| crystal | symmetry | functional | result |
|---|---|---|---|
| FeO₁₂Y₇ | C2/c, monoclinic | ML-DFT-HSE06 | ε_inf 3.80 |
| Zn2CdO2Cl2 | C2/m | ML-r2SCAN and r2SCAN+rVV10 | ε_inf 3.64 |
| BaBr₂F₁₂ | P4̄m2, tetragonal | ML-DFT-r2SCAN | r2SCAN-calculated ε_inf 2.40 |
| CrLaO₃ | Pm3̄m, cubic | ML-DFT-HSE06 | ε_inf 5.20 |
| IrO₆SrTe | P312, trigonal | ML-r2SCAN and HSE06 | ε_inf 3.97 |
| BiFr₃O₃ | P2₁3, cubic | ML-DFT-r2SCAN | r2SCAN-calculated ε_inf 3.47 |
| Bi₄CaO₁₀Y₂ | Pna2₁, orthorhombic | ML-DFT-HSE06 | ε_inf 4.65 |
| As₂CsKPb₂ | Cmce, orthorhombic | ML-HSE06, on the structure from r2SCAN+rVV10 | ε∞ (HSE06) 9.8 |
| Po₂RbY | R3̄m, rhombohedral | ML-DFT-HSE06 | ε_inf 6.51 |
| Co₂CrF₁₁Zn | R3̄c, rhombohedral | ML-DFT-HSE06 | ε_inf 2.66 |
| MgNiGe2O6 | R3c | ML-DFT-r2SCAN | ε_inf 3.95 |
| FeGaInS₄ | I4̄, tetragonal | ML-HSE06, on the structure from r2SCAN | ε_inf 5.32 |